# ML estimates for possibly hypothetical materials

ML-r2SCAN+rVV10 run on Pb (111) contact to monolayer PbI₂ finished: unrelaxed work of separation = 0.25 J/m²